Task: estimate the ML-DFT (r2SCAN) result for PtCa6Ag (P4/mmm, #123).
Answer: estimated band gap with SOC 0.0 eV

Q: What does ML-DFT (r2SCAN) give for Nb2ZnIn (I4/mmm, #139)?
A: The C_abs/V of a small sphere in water (400–700 nm) is 12 μm²/μm³.

Task: estimate the ML-r2SCAN+rVV10 shifted to the HSE06 gap result for ScAsS3 (Pnma, #62).
Answer: Δn(589 nm) 0.4

Task: estimate the ML-r2SCAN+rVV10 result for AgCuMnGeTe4 (I-4) (at 300 K).
Answer: frequency at 50% cumulative lattice thermal conductivity 23 1/cm